formula; symmetry; functional; colour CIELAB (L*)
TiAlAg2; No. 129; ML-DFT-r2SCAN; 80